Machine-learning estimates, not calculations

formula  method  remark  separation work [J/m²]
AgAlO<sub>2</sub>(10-10) with a Hf(0001) overlayer  ML-estimated r2SCAN+rVV10  this method failed a lab check: work of separation  3.63
YMg(100) with a RuAl(100) overlayer  ML-estimated r2SCAN+rVV10  -  4.28